Estimates for ideal, clean interfaces

According to ML-r2SCAN+rVV10, Ni(111) on top of LaGaO3(010) (remark: this method failed a lab check: a work of adhesion's change between two substrates) has a work of separation W_sep of 2.22 J m⁻². According to ML-r2SCAN+rVV10, monoclinic CoGe(001)/tetragonal Ni2B(211) has a work of separation W_sep of 3.61 J m⁻². According to ML-r2SCAN+rVV10, hexagonal ScAl3C3(0001)/trigonal BaZnO2(10-10) has a work of separation W_sep of 3.01 J m⁻². At the ML-r2SCAN+rVV10 level, tetragonal LiOH(001)/monoclinic NdB3O6(10-1) shows a work of separation W_sep of 0.42 J m⁻².